Estimated by a model fitted to DFT

At the ML-r²SCAN+rVV10 level, Pm-3m MgAg(110) on P-62m TaN(10-11) shows a work of separation of 2.18 J/m². According to ML-r²SCAN+rVV10, the TaC (100)/RbN₃ (101) interface (remark: this method failed a lab check: work of separation) has a work of separation of 0.65 J/m². At the ML-r²SCAN+rVV10 level, the interface between CoAl (110) and Nb₂O₅ (111) (remark: this method failed a lab check: a work of adhesion's change between two substrates) shows a work of separation of 1.35 J/m². According to ML-r²SCAN+rVV10, the LaS (100)/Hf₂Ge (211) interface has a work of separation of 1.53 J/m².